Estimates, from a fitted model

# ML-estimated atomic volume Ω [Å³]; ML-estimated heat of formation [eV/atom]
CaCd₈Cu₄: 18.91, -0.12
Mg₃B₄H₁₂O₃: 8.93, -0.91
Mg₇Sc₆Ga₂O₁₉ (P6₃/mmc, #194): 11.51, -3.35
TeAsCl3F6: 20.3, -1.62
AlBi₂BrCl₄O₂: 23.0, -1.56
Rb₂MgO₃: 17.92, -1.76
Y2Mo15Se19 (R-3c): 20.5, -0.76
K2TbCl5: 28.4, -2.48